Crystal & Symmetry & Method & Bulk modulus (K) [GPa] \\
\hline
Mg$_{2}$Zr$_{6}$NbNi$_{9}$Au$_{2}$ & No. 123 & ML-DFT-r2SCAN & 140 \\
Y$_{2}$NSn & No. 123 & ML-DFT-r2SCAN & 91 \\
ScPt2Cu & P4/mmm & ML-DFT-r2SCAN & 187 \\
Y9Ge8Te2As3S15 & P21 & ML-r2SCAN+rVV10 & 58 \\
TbPtSb & No. 194 & ML-DFT-r2SCAN & 102 \\
ZrCu$_{2}$Zn$_{3}$ & No. 191 & ML-DFT-r2SCAN & 132 \\
La9ZnGe2B2 & P4/mmm & ML-DFT-r2SCAN & 43 \\
C$_{5}$H$_{9}$N$_{2}$O$_{8}$Eu & No. 20 & ML-r2SCAN+rVV10 & 36 \\